Estimates, from a fitted model

# ML-estimated band gap [eV]; ML-estimated melting point [K]; ML-estimated formation enthalpy [eV/at.]; ML-estimated bulk modulus K [GPa]
Ba2CaGa2As4: 0.73 1535 -1.0 46.2
Nd4Ge3O4: 0.74 1841 -2.5 91
PtP2S5.9O0.1: 1.74 821 -0.32 20.7
TlCr0.1Bi0.9S2: 0.70 947 -0.38 32.1
Zr3SnO8: 5.00 2316 -3.3 192
CsEr(MoO4)2 (Pbcn, no. 60): 3.73 1357 -2.5 35.5
Ho3LuO6: 5.36 2639 -3.9 150
BaTbAgSe3: 2.06 1524 -1.7 48.4
Pb(RbS)2: 2.06 974 -1.0 17.7
Li4.55Fe0.45TeO6: 3.03 1297 -2.0 96
Cs2Cd2IBr5: 3.72 797 -1.5 17.7
CsPrCdS3: 3.08 1423 -1.7 28.3
Zn0.2Mg0.8O: 6.04 2459 -2.9 158
La0.95Dy0.05N5Si3 (P2_12_12_1, no. 19): 4.56 2136 -1.5 170
CuIn0.2Al0.8S2: 2.84 1437 -0.9 89
Zn2AgPrTe4: 0.83 1266 -0.79 41.7